At the ML-r2SCAN with HSE06 band edges level, Cl on S's site in Al2S3 (I41/amd) (in the growth that favours it most) (remark: further charges may be stable) shows a defect formation enthalpy with the Fermi energy at midgap of -0.3 eV.
According to ML-hybrid DFT (HSE06), a H interstitial defect in monoclinic O6SnZr2 (Pc) (remark: further charges may be stable) has a (0/+1) defect level above the top of the valence band of 4.3 eV.
At the ML-r2SCAN with HSE06 band edges level, S on Te's site in Ba4Zr3TeO12 (Im-3m) (in the growth that favours it most) (remark: further charges may be stable) shows a defect formation enthalpy with the Fermi energy at midgap of 0.8 eV.
According to ML-DFT (r2SCAN), tetragonal Ge3SnSr2Zn4 (P-4m2) has an unscreened plasma frequency of 4.7 eV.
According to ML-r2SCAN+rVV10 on a learned potential's paths, migration of the Gd vacancy in tetragonal Gd2OTe2 (P4/nmm) (ion charge: 3, path: the easiest) has a migration barrier of 1.8 eV.
At the ML model of a dielectric-dependent hybrid + SOC level, the junction between K0.5Ag0.5TaO3 and La0.5Bi0.5LuO3, coherently strained to (001)-oriented PbZr0.25Ti0.75O3 (remark: this method failed a lab check) shows a conduction band discontinuity ΔE_c (positive if higher in La0.5Bi0.5LuO3) of 1.2 eV.
At the ML-DFT (r2SCAN) level, a neutral Ir vacancy in MgTaIr2 (Pmmm) (Ir-rich) shows an energy of formation of 2.2 eV.
At the ML-hybrid DFT (HSE06) level, tetragonal Rb4Se4Zr (I-42m) shows an estimated band gap of 3.5 eV.